Estimates from a network trained on simulations for known or invented materials (not simulated directly):

| crystal | symmetry | method | remark | result |
|---|---|---|---|---|
| FeMgMnRh₂Sn | #63 | ML-r2SCAN | - | ωp 3.46 eV |
| Hf(0001)/ReB₂(10−10) (rhenium diboride structure) | - | ML-r2SCAN+rVV10 | this method failed a lab check | interfacial cleavage energy 5.55 J/m^2 |
| Ce₆O₁₅PtZr | #15 | ML-r2SCAN | - | ΔEf -3.43 eV/atom |
| I₉In₄Rb₃Sr₂ | #139 | ML-r2SCAN+rVV10 | - | estimated bandgap 1.08 eV |